Machine-learning estimates, not calculations

Calculations on a film of Ni (111) on Al-terminated Ti2AlN (0001) (211 MAX structure) with estimated r2SCAN+rVV10 (remark: this method has passed no lab check, and failed one on pairs that react) yield a work of separation W_sep of 4.45 J/m^2.

Calculations on P63/mmc Ti(10-11) on Fm-3m NbC(100) with estimated r2SCAN+rVV10 yield a work of separation W_sep of 3.72 J/m^2.